Output of a DFT surrogate for real and hypothetical materials (not first-principles results):

ML-r2SCAN+rVV10 gives a-Zn0.62In0.25Ge0.13O1.25 (remark: a learned potential made the glass) an elastic modulus of 93 GPa.